| compound | symmetry | system | functional | remark | result |
|---|---|---|---|---|---|
| monoclinic BiInS | C2/m, no. 12 | (201) surface, from the bulk band edges | ML-HSE06 hybrid DFT | - | ionization potential 5.12 eV |
| Pd3Te2(010) on InSe(0001) [P63/mmc] | - | - | ML-r²SCAN+rVV10 with HSE06 band edges | this method failed a lab check | electron barrier -0.05 eV |
| rhombohedral AlWN3 | R-3, no. 148 | - | ML-r2SCAN meta-GGA | - | hole mass 0.91 m_e |
| tetragonal Mg8GaSn7As16 | I-4, no. 82 | (100) surface | ML-r2SCAN meta-GGA | - | surface energy 0.66 J/m2 |
| tin-tellurium glass (12 at.% Sn and 88 at.% Te) | - | - | ML-r2SCAN meta-GGA | a learned potential made the glass | static dielectric constant 41.8 |
| junction between CdSe and ZnSe0.4375Te0.5625, strained to InP (001) | - | - | ML-HSE06 + spin-orbit coupling | this method failed a lab check | electron barrier from the first layer into the second 1.09 eV |
| cubic Cd3BeS4 | P-43m, no. 215 | antisite S on the Cd sublattice | ML-r²SCAN+rVV10 with HSE06 band edges | further charges may be stable | transition level above valence band (+1/0) 0.84 eV |
| trigonal BaSiTeO6 | P312, no. 149 | I dopant on a Te site | ML-HSE06 hybrid DFT | further charges may be stable | transition level above valence band (+1/0) 1.81 eV |
| monoclinic PtGeSe3 | C2/m, no. 12 | (100) surface, from the bulk band edges | ML-HSE06 hybrid DFT | - | ionization potential 5.93 eV |
| rhombohedral Ag6PaF12 | R-3, no. 148 | - | ML-HSE06 hybrid DFT | - | estimated band gap 0.00 eV |
| tetragonal NaTmMo2O8 | P4/nnc, no. 126 | - | ML-G0W0 with spin-orbit coupling | 4f levels left out | estimated band gap 5.56 eV |
| YRu2IrB | P4/mmm | - | ML-r2SCAN meta-GGA | - | resistivity at 300 K 13.7 μΩ cm |
| rhombohedral Np3Pa2Mo10Se30 | R-3m, no. 166 | - | ML-r²SCAN+rVV10 | - | formation energy -0.97 eV/atom |
| bcc Nb | - | isolated Ir solute atom | ML-r2SCAN meta-GGA | - | heat of solution from its element -1.84 eV |
| monoclinic LaMg4Sc2TiN7 | Pm, no. 6 | - | ML-HSE06 hybrid DFT | - | electronic permittivity 6.13 |
| Th7Os3 | P63mc | (10-10) surface | ML-r2SCAN meta-GGA | - | work function 2.96 eV |
| triclinic HfGeS4 | P-1, no. 2 | - | ML-r²SCAN and r²SCAN+rVV10 | - | electronic permittivity 6.29 |
| monoclinic Ca2GdSbO6 | Pc, no. 7 | at 300 kelvin | ML-r2SCAN meta-GGA | - | isotopically pure lattice thermal conductivity 2.16 W/(m K) |
| La19.2Si17.6Ta3.2O36N24 glass | - | - | ML-r2SCAN meta-GGA | a learned potential made the glass | formation energy -2.54 eV/atom |
| Mg2SiGeAu4 | P63/mmc | - | ML-r2SCAN meta-GGA | - | resistivity at 300 K 23.5 μΩ cm |
| AlTaO4 | I41md | Au on Ta's site | ML-r²SCAN with HSE06 band edges | further charges may be stable | transition level above valence band (0/-1) 1.39 eV |
| hexagonal CaGa2O2 | P63/mmc, no. 194 | (10-10) surface | ML-RPBE | - | adsorption energy of N by RPBE 0.92 eV |
| Sr2Mn3Rh9As7 | P-6 | - | ML-r2SCAN meta-GGA | - | plasma frequency 1.86 eV |
| monoclinic BaW2TeO9 | P21, no. 4 | Li interstitial | ML-HSE06 hybrid DFT | further charges may be stable | transition level above valence band (+1/0) 3.75 eV |